# Neural-network predictions

the (110) BaAg2SnS4 surface in No. 20 was studied in ML-r²SCAN, where its surface formation energy equals 0.4 J m⁻².

Within ML-r2SCAN+rVV10 with HSE06 band edges, F on O's site in PrOBr in P4/nmm (remark: further charges may be stable; 4f levels left out) is found to have a (1+/0) level relative to the valence band maximum of 5.3 eV.

Within ML-r2SCAN+rVV10, TmOI (001) (P4/nmm) on HfO2 (11-1) (P2_1/c) (remark: this method failed a lab check) is found to have a W_sep of 0.3 J m⁻².

Within ML-r²SCAN, amorphous Hf80Ta17Si3 oxide (remark: a learned potential made the glass) is found to have a DC dielectric constant of 19.

Within ML-r2SCAN+rVV10, Pt (110) (Fm-3m) on CaZn2As2 (10-11) (P-3m1) (remark: this method failed a lab check) is found to have a W_sep of 2.5 J m⁻².

Within ML-HSE06+SOC, the ZnSe–Zn0.625Mg0.375S0.25Te0.75 heterointerface on GaSb(001) (remark: this method failed a lab check) is found to have a hole barrier from ZnSe into Zn0.625Mg0.375S0.25Te0.75 of -0.2 eV.

Within ML-HSE06, Mg2GeSnAs4 in No. 82 is found to have a static ε_r of 11.

Within ML-HSE06, Ba(TeCN)Cl in P21/m is found to have a high-frequency dielectric constant of 3.7.

Within ML-r²SCAN, the (011) FeNi2 surface in No. 70 is found to have a work function φ of 4.6 eV.

Within ML-r²SCAN, LaCu2 on Si(001), with segregated Ca is found to have an interfacial energy γ of -0.5 J m⁻².

Within ML-r²SCAN, Ba2Sr13Sc18Zn3Rh15 in No. 174 is found to have a plasma frequency ω_p of 1.7 eV.

the (110) Zr2Pt2GaBi surface in No. 122 (from the bulk band edges) was studied in ML-r2SCAN+rVV10, where its E_vac − E_VBM equals 4.4 eV.

K3NdP2S8 in No. 14 (calculated at 300 K) was studied in ML-r²SCAN, where its monoisotopic lattice thermal conductivity equals 0.5 W/(m K).

Zr2Ni on GaAs(110) was studied in ML-r2SCAN with HSE06 band edges (remark: this method failed a lab check), where its n-SBH equals 0.5 eV.

Within ML-r²SCAN, the (100) surface of BTiNbO6 in P42nm is found to have an E_vac − E_VBM of 8.0 eV.

the (010) Ba2Zn2BrF7 surface in No. 11 was studied in ML-r²SCAN, where its surface formation energy equals 0.4 J m⁻².